ML-r2SCAN meta-GGA gives Mn3AlAs3 in Pnma an estimated E_gap of 0.00 eV.
an ML model of the study of adsorption in HSE06+D4 (starting from r2SCAN's structures) gives a Lu2ZrN2(001) slab in Immm an adsorption energy E_ads of OH calculated using HSE06 with the D4 dispersion correction of -2.80 eV.
ML-r2SCAN meta-GGA predicts that a Rb2BrCl5(010) slab in P2_1/m has a VBM depth below vacuum of 6.72 eV.
ML-r2SCAN+rVV10 predicts that Sn(100) on Na2O(111) (antifluorite structure) (remark: this method failed a lab check) has an interface separation energy of 0.45 J/m^2.